{"compound": "NaNbO3/Na0.5Ag0.5SbO3 on NaTaO3(001)", "method": "an ML model of a dielectric-dependent hybrid+SOC", "remark": "this method failed a lab check", "hole barrier from the first layer into the second [eV]": -0.86}
{"compound": "PbHfO₃/BaHfₓSn₁₋ₓO₃ (x = 0.75) heterojunction, pseudomorphic on SrHf₀.₇₅Ti₀.₂₅O₃(001)", "method": "an ML model of a dielectric-dependent hybrid+SOC", "remark": "this method failed a lab check", "hole barrier from the first layer into the second [eV]": 1.28}